Estimates, from a fitted model

For each compound: ML-estimated relative permittivity; ML-estimated bulk modulus [GPa]; ML-estimated modulus of elasticity [GPa]; ML-estimated characteristic Debye temperature [K]
SrSc2(SeO3)4 = 11 36.8 54 300
Li2La1.76K0.24Ta3O10 = 33 123 170 407
HgBr0.25Cl0.75 [I4/mmm] = 15 18.2 20.7 115
EuMg2NbO6 = 19 151 203 504
SrHf0.7Ti0.3O3 = 48 157 247 484
Sm3Nb3TeTi3O21 = 30 142 164 447
CsKBr2O4 = 6.1 18.5 23.1 168
Ca2NdNbO6 = 28 137 177 473
Ca3Li2Te9Nb2 = 15 25.4 32.6 165
Ca2LaTaO6 = 29 136 176 436
Ca3Zn3Te2S12 = 12 38.8 50.1 271
PbGeTeS6 = 26 30.2 37.7 200
PbSn0.22Ti0.78O3 = 220 82 110 306
LiRbPHO3 = 5.8 29.0 37.3 312
Eu2FeO6Pr = 22 146 166 391
Ti0.25Ru0.025Zr0.225Hf0.25Sn0.25O2 = 29 185 205 494
Sr3P3IO10 = 8.0 67 80 377
LaRhSe3 = 22 85 97 251
Zn0.6Hg0.4S = 12 67 68 238
NdCuBi6Sb3O15 = 29 60 77 262
RbYbAs4O12 = 7.8 54 82 342
LiGdSiO4 = 11 120 149 507
Gd2CoSi4O12 = 9 117 140 500
PrSr2Na2Nb7O22 = 51 127 167 465
Sc0.21Al0.79N = 13 178 253 803
BeRe3S6As10O16 = 12 22.2 39.6 232
LiAg2As3H2O10 = 8 55 52 294
Pb0.73Mn0.27F2 [Fm-3m] = 23 62 60 238
Al2Ta3N3O6 = 21 218 311 519
Pr0.93Ca0.07MnO3 = 19 143 170 448
Ca0.86Sr0.14MnO3 = 38 180 247 623
Y2AlN3 = 20 147 211 526